{"formula": "HfZrAuCl", "sg": "Cmcm", "xc": "ML-r2SCAN", "states at Fermi level [per eV per atom]": 0.433}